A fitted model's guesses for known or invented materials

* ZrFe2 [Fd-3m], (001) slab: ML-r2SCAN E_ads of NH3 (r2SCAN) -1.12 eV
* NaCe2Se4 [Pmma], (100) slab: ML-RPBE *CO adsorption energy ΔE from RPBE -0.27 eV
* Li5Cu2Ge2 [P-3m1], (0001) slab: ML-RPBE adsorption energy of atomic oxygen at the GGA-RPBE level 0.07 eV
* Mn5Ir [Cmmm], (010) slab: ML-RPBE adsorption energy of atomic oxygen at the GGA-RPBE level -1.18 eV
* MgIn2S4 [I-4], (110) slab: an ML model of the study of adsorption in HSE06+D4 (starting from r2SCAN+rVV10's structures) E_ads of CO (HSE06+D4) -0.60 eV
* TmPt2P2 [I4/mmm], (103) surface: ML-RPBE adsorption energy of atomic oxygen at the GGA-RPBE level -0.61 eV
* Ni7Zn6Se2 [Fd-3m], (110) surface: an ML model of the study of adsorption in HSE06+D4 (starting from r2SCAN's structures) E_ads of HCOO (HSE06+D4) -1.99 eV
* TiCo7As2 [I4/mmm], (001) slab: an ML model of the study of adsorption in HSE06 (starting from r2SCAN's structures) ΔE_H* (HSE06) -0.55 eV
* ZrTi9O20 [I-4], (114) slab: an ML model of the study of adsorption in HSE06+D4 (starting from r2SCAN's structures) E_ads of CO (HSE06+D4) -0.65 eV
* Sm2CuAl4Ge2 [I4/mmm], (001) slab: ML-r2SCAN E_ads of OH (r2SCAN) -1.82 eV
* Sr4Si3Te4Se3 [R-3m], (0001) surface: an ML model of the study of adsorption in HSE06+D4 (starting from r2SCAN's structures) adsorption energy ΔE_C calculated with HSE06+D4 4.66 eV
* Hf3NiSi3 [C2/m], (20-1) surface: an ML model of the study of adsorption in HSE06 (starting from r2SCAN+rVV10's structures) ΔE_ads(CO) at the HSE06 level -2.13 eV
* TiCa3 [I4/mmm], (112) slab: an ML model of the study of adsorption in HSE06+D4 (starting from r2SCAN's structures) adsorption energy ΔE_N calculated with HSE06+D4 -2.63 eV
* Zn2TeSe [I-42d], (102) slab: an ML model of the study of adsorption in HSE06 (starting from r2SCAN+rVV10's structures) ΔE_O* (HSE06) 2.14 eV
* La6RhTe2 [P-62m], (11-20) surface: ML-RPBE adsorption energy of atomic hydrogen at the GGA-RPBE level -0.85 eV
* Rh6Sn5Bi [P31m], (0001) slab: an ML model of the study of adsorption in HSE06 (starting from r2SCAN's structures) ΔE_H* (HSE06) -0.60 eV
* Ta8Nb5 [P-1], (10-1) slab: ML-r2SCAN energy of nitrogen adsorption with the regularized-restored SCAN (r²SCAN) functional -2.93 eV
* Ba3Cd5 [P6_3/mmc], (10-10) slab: ML-RPBE *COOH adsorption energy ΔE from RPBE -1.15 eV
* Ta4SiC3 [P6_3/mmc], (10-10) slab: ML-RPBE *COOH adsorption energy ΔE from RPBE -1.13 eV
* Li2AuGe2 [C2/m], (110) slab: ML-r2SCAN energy of chlorine adsorption with the regularized-restored SCAN (r²SCAN) functional -1.79 eV
* Zr3AlSn2 [P6_3/mmc], (0001) slab: ML-r2SCAN E_ads of CO (r2SCAN) -2.86 eV
* Li20Mg3ZnSb4Te8 [P-1], (02-3) slab: an ML model of the study of adsorption in HSE06 (starting from r2SCAN+rVV10's structures) ΔE_S* (HSE06) -0.68 eV
* TeSe [R-3m], (0001) slab: an ML model of the study of adsorption in HSE06 (starting from r2SCAN's structures) ΔE_ads(CO) at the HSE06 level 0.07 eV
* ZnGe [P6_3/mmc], (30-31) slab: ML-r2SCAN energy of sulfur adsorption with the regularized-restored SCAN (r²SCAN) functional -0.68 eV